# Learned estimates of DFT results for materials that may not exist (not calculations)

Compound & Method & Remark & Formation energy [eV/atom] \\
\hline
amorphous Hf66Ti23Zr11 oxynitride with 29% N & ML-r²SCAN+rVV10 & a learned potential made the glass & -3.04 \\
amorphous Ba41Sr38Si21 oxynitride with 24% N & ML-r²SCAN+rVV10 & a learned potential made the glass & -2.51 \\
amorphous Fe46Ni40B8Co6 & ML-r²SCAN & a learned potential made the glass & 0.04 \\
amorphous Al69Se31 & ML-r²SCAN+rVV10 & a learned potential made the glass & -0.38 \\
amorphous K72Sn15In7Nb6 oxide & ML-r²SCAN+rVV10 & a learned potential made the glass & -1.97 \\
melt-quenched amorphous Hf–Si–Sr–O (20.3 at.% Hf, 8.5 at.% Si, 6.8 at.% Sr and 64.4 at.% O) & ML-r²SCAN+rVV10 & a learned potential made the glass & -3.50 \\
a-NiTaB (atomic ratio Ni:Ta:B = 71:23:6) & ML-r²SCAN & a learned potential made the glass & -0.15 \\
a-ZrNiTi (atomic ratio Zr:Ni:Ti = 56:23:21) & ML-r²SCAN & a learned potential made the glass & -0.08 \\
melt-quenched amorphous Sn–In–Si–Al–O (19.8 at.% Sn, 6.6 at.% In, 6.3 at.% Si, 2.1 at.% Al and 65.2 at.% O) & ML-r²SCAN+rVV10 & a learned potential made the glass & -2.03 \\
melt-quenched amorphous AsTeS (atomic ratio As:Te:S = 44:25:31) & ML-r²SCAN+rVV10 & a learned potential made the glass & 0.03 \\
melt-quenched amorphous GaGeTe (atomic ratio Ga:Ge:Te = 20:15:65) & ML-r²SCAN+rVV10 & a learned potential made the glass & -0.11 \\
melt-quenched amorphous MgInTe (atomic ratio Mg:In:Te = 21:14:65) & ML-r²SCAN+rVV10 & a learned potential made the glass & -0.42 \\
melt-quenched amorphous Ga$_{28.8}$Y$_{11.2}$O$_{60}$ & ML-r²SCAN+rVV10 & a learned potential made the glass & -2.53 \\
melt-quenched amorphous CaGeAs (atomic ratio Ca:Ge:As = 38:28:34) & ML-r²SCAN+rVV10 & a learned potential made the glass & -0.57 \\
melt-quenched amorphous Nb–Si–O (22.2 at.% Nb, 7.4 at.% Si and 70.4 at.% O) & ML-r²SCAN+rVV10 & a learned potential made the glass & -2.86 \\
amorphous Cu62B28Sr10 oxide & ML-r²SCAN+rVV10 & a learned potential made the glass & -1.81 \\
melt-quenched amorphous Ba–Si–O (20.5 at.% Ba, 19.7 at.% Si and 59.8 at.% O) & ML-r²SCAN+rVV10 & a learned potential made the glass & -3.18 \\
melt-quenched amorphous In–Sn–Si–O (17.8 at.% In, 13.1 at.% Sn, 5.4 at.% Si and 63.7 at.% O) & ML-r²SCAN+rVV10 & a learned potential made the glass & -1.95 \\
amorphous Si40B38Y22 oxynitride with 20% N & ML-r²SCAN+rVV10 & a learned potential made the glass & -2.62 \\
amorphous Y83Hf17 oxide & ML-r²SCAN+rVV10 & a learned potential made the glass & -3.77 \\
melt-quenched amorphous SbSeS (atomic ratio Sb:Se:S = 34:45:21) & ML-r²SCAN+rVV10 & a learned potential made the glass & -0.14 \\
amorphous La77Si23 oxide & ML-r²SCAN+rVV10 & a learned potential made the glass & -3.60 \\
melt-quenched amorphous Y–P–B–O (23.4 at.% Y, 7.1 at.% P, 6.7 at.% B and 62.8 at.% O) & ML-r²SCAN+rVV10 & a learned potential made the glass & -3.43 \\
a-TaAlSi (atomic ratio Ta:Al:Si = 55:14:31) & ML-r²SCAN & a learned potential made the glass & -0.25 \\